Within ML-RPBE, the (010) surface of ZrVB2 (space group Amm2) is found to have an OH adsorption energy (RPBE) of -1.9 eV. The (100) face of Ga3ZrZn4 (space group No. 221) was studied in ML-r2SCAN meta-GGA, where its ΔE_O* (r2SCAN) equals -0.8 eV. The (11-20) face of GaAl2GeSiAs3 (space group No. 160) was studied in ML-RPBE, where its RPBE ΔE_ads(*O) equals -0.4 eV. Within an ML model of the study of adsorption in HSE06 (starting from r2SCAN's structures), the (001) surface of V12CoGa3 (space group Pmmm) is found to have an energy of sulfur adsorption with the Heyd–Scuseria–Ernzerhof (HSE06) functional of -3.6 eV. The (010) surface of Ag2Cd (space group Cmcm) was studied in ML-RPBE, where its OOH adsorption energy (RPBE) equals 3.8 eV. The (110) surface of TbPdGa2 (space group Cmcm) was studied in an ML model of the study of adsorption in HSE06 (starting from r2SCAN's structures), where its energy of fluorine adsorption with the Heyd–Scuseria–Ernzerhof (HSE06) functional equals -2.0 eV. Within ML-RPBE, the (001) surface of La2TbSb2As4 (space group C2/m) is found to have a RPBE ΔE_ads(*O) of 0.0 eV. Within ML-RPBE, the (111) surface of La3CoAl2O9 (space group P-4) is found to have an OH adsorption energy (RPBE) of 0.3 eV.